Rough figures, taken from calculations and perturbed at random

We ran approximate HSE06 on a H–Al defect pair (H_i–Al_Mg) in rock-salt magnesium monoxide and found that its binding energy (positive if bound) for Al_Mg[+1] + H_i[-1] ⇌ (Al_Mg–H_i)[0] is 0.8 eV. When Fe migration by the interstitial mechanism in SnO in P4/nmm (tetragonal, charge +1, unpaired electrons: 3) is calculated with approximate HSE06, the energy barrier for migration within the (0 0 1) plane is 0.54 eV. When Ge migration by the interstitial mechanism in CdTe in F-43m (zinc-blende, charge +2) is calculated with approximate r2SCAN, the E_m (3D) is 1.05 eV. When B on Si's site next to Si on Hf's site in HfSiO4 in I41/amd is calculated with approximate HSE06 (remark: the host may rearrange around B_Si–Si_Hf(+2); the host may rearrange around Si_Hf(+2)), the binding energy (positive if bound) for Fermi level at the valence band maximum is 0.54 eV. We ran approximate HSE06 on In on Hf's site next to interstitial Li in monoclinic HfO2 in P21/c and found that its binding energy (positive if bound) for neutral defects is 5.35 eV. We ran approximate HSE06 on Li on Zn's site next to N on Se's site in zinc-blende ZnSe in F-43m and found that its (-1/-2) double acceptor level above the valence band is 1.13 eV. When a F–Ti defect pair (F_i–Ti_Si) in 4H-carborundum is calculated with approximate HSE06, the binding energy (positive if bound) for Ti_Si[0] + F_i[-1] ⇌ (Ti_Si–F_i)[-1] is 0.97 eV. When a Ge–Al defect pair (Ge_Si–Al_Si) in alpha-quartz silicon(IV) oxide is calculated with approximate HSE06, the binding energy (positive if bound) for Al_Si[-1] + Ge_Si[0] ⇌ (Al_Si–Ge_Si)[-1] is -0.08 eV. We ran approximate HSE06 on an O–O defect pair (O_i–O_i) in β-gallia in C2/m, #12 and found that its binding energy (positive if bound) for O_i[-2] + O_i[0] ⇌ (O_i–O_i)[-2] is 0.99 eV. We ran approximate HSE06 on a vacancy–Sr defect pair (V_La–Sr_La) in hexagonal lanthanum(III) oxide in P-3m1, #164 (remark: Sr_La–v_La(+1) can rearrange into a lower defect; the host may rearrange around Sr_La–v_La(+1); a lower state of Sr_La–v_La(+1) may be missing; the host may rearrange around Sr_La(+1); the host may rearrange around v_La(0)) and found that its binding energy (positive if bound) for Sr_La[+1] + V_La[0] ⇌ (Sr_La–V_La)[+1] is 1.82 eV. We ran approximate r2SCAN on migration of the Zr interstitial in zinc-blende boron monoarsenide (neutral) and found that its E_m (3D) is 2.02 eV. When a H–Ta defect pair (H_i–Ta_Mo) in 2H-molybdenum(IV) sulfide is calculated with approximate HSE06, the binding energy (positive if bound) for Ta_Mo[-1] + H_i[0] ⇌ (Ta_Mo–H_i)[-1] is -0.16 eV. We ran approximate HSE06 on a Be–Be defect pair (Be_Ga–Be_Ga) in CuAu-type InGaAs2 (alloy with ordered site occupancy) (remark: Be_Ga–Be_Ga(-2) can rearrange into a lower defect) and found that its binding energy (positive if bound) for neutral defects is -0.44 eV. We ran approximate HSE06 on C on O's site next to Sr on Hf's site in HfZrO4 in Pc (an ordered alloy) and found that its (0/-1) acceptor level above the valence band is 3.41 eV. When a Ta–N defect pair (Ta_Zr–N_O) in monoclinic zirconium oxide in P2_1/c, #14 is calculated with approximate HSE06, the binding energy (positive if bound) for N_O[-1] + Ta_Zr[0] ⇌ (N_O–Ta_Zr)[-1] is 0.21 eV. We ran approximate HSE06 on an O–C defect pair (O_N–C_N) in h-boron nitride and found that its binding energy (positive if bound) for Fermi level at the conduction band minimum is 0.21 eV. When diffusion of the S_O-V_O complex in garnet Y3Al5O12 (+2 charge state) is calculated with approximate r2SCAN, the E_m (3D) is 2.72 eV. We ran approximate HSE06 on migration of the Cr interstitial in fluorite-type calcium difluoride (+1 charge state, unpaired electrons: 5) (remark: r2SCAN's barrier changed by -0.31 eV from the smaller supercell to the larger, so it may not be converged in the cell's size) and found that its E_m (3D) is 1.47 eV. When a vacancy of Si next to interstitial H in zinc-blende SiGe in F-43m (an ordered alloy) is calculated with approximate HSE06, the (+1/0) donor level above the valence band is -0.14 eV. We ran approximate HSE06 on a vacancy–As defect pair (V_Ge–As_Ge) in rutile germanium oxide in P4_2/mnm, #136 (remark: As_Ge–v_Ge can rearrange into a lower defect; v_Ge can rearrange into a lower defect) and found that its binding energy (positive if bound) for As_Ge[+1] + V_Ge[-3] ⇌ (As_Ge–V_Ge)[-2] is 2.06 eV. When an O–Hf defect pair (O_i–Hf_In) in bixbyite indium sesquioxide is calculated with approximate HSE06, the binding energy (positive if bound) for Hf_In[+1] + O_i[+1] ⇌ (Hf_In–O_i)[+2] is -0.27 eV. When Ge on Ga's site next to Li on Ga's site in wurtzite GaN in P63mc is calculated with approximate HSE06, the binding energy (positive if bound) for Ge_Ga[+1] + Li_Ga[0] ⇌ (Ge_Ga–Li_Ga)[+1] is 0.26 eV. When a vacancy–C defect pair (V_N–C_N) in β-trisilicon tetranitride is calculated with approximate HSE06, the binding energy (positive if bound) for C_N[-1] + V_N[-2] ⇌ (C_N–V_N)[-3] is -0.65 eV. When Al migration by the vacancy mechanism in Ni in Fm-3m (fcc, on Ni's site, paired with a vacancy of Ni) is calculated with approximate r2SCAN, the E_m (3D) is 1.63 eV. We ran approximate HSE06 on Se on P's site next to a vacancy of In in zinc-blende InP in F-43m (remark: Se_P–v_In can rearrange into a lower defect) and found that its (-1/-2) double acceptor level above the valence band is 0.64 eV. We ran approximate HSE06 on a Ti–C defect pair (Ti_Al–C_O) in α-aluminium oxide in R-3c, #167 (remark: C_O–Ti_Al(+7) may not be converged; the host may rearrange around C_O–Ti_Al(+7); C_O(+6) may not be converged) and found that its binding energy (positive if bound) for C_O[+6] + Ti_Al[+1] ⇌ (C_O–Ti_Al)[+7] is -2.62 eV. We ran approximate HSE06 on a Si-vacancy complex (V_Ge–Si_Ge) in α-germanium and found that its binding energy (positive if bound) for neutral defects is 0.03 eV. We ran approximate HSE06 on N on O's site next to Si on Y's site in cubic Y2O3 in Ia-3 and found that its (+4/+3) transition level above the valence band is 2.08 eV. We ran approximate HSE06 on Sn migration by the interstitial mechanism in C in Fd-3m (diamond-cubic, charge 0, unpaired electrons: 2) (remark: If the spin changes on the way, to 0 unpaired electrons, the barrier in r2SCAN could be as low as 5.76 eV; If the spin changes on the way, to 0 unpaired electrons, the barrier in HSE06 could be as low as 5.79 eV; In r2SCAN, in the smaller cell, this record's own spin lies at only 5.92 eV at the highest saddle of the path with 0 unpaired electrons) and found that its E_m (3D) is 6.97 eV. When a Zr vacancy (V_Zr) in zircon-type ZrSiO4 is calculated with approximate HSE06 (remark: the host may rearrange around v_Zr(+1); a lower state of v_Zr(+1) may be missing; the host may rearrange around v_Zr(0)), the (+1/0) donor level above the valence band is 1.47 eV. We ran approximate HSE06 on a N–S defect pair (N_i–S_N) in 2H-aluminium nitride (remark: S_N–N_i(+4) has rearranged away from the named sites; S_N–N_i(+4) may not be converged; the host may rearrange around S_N–N_i(+2)) and found that its (+4/+2) transition level above the valence band is 0.44 eV. When the As–vacancy pair (E center) (V_Si–As_Si) in diamond cubic elemental silicon is calculated with approximate HSE06, the (+1/0) donor level above the valence band is -0.23 eV.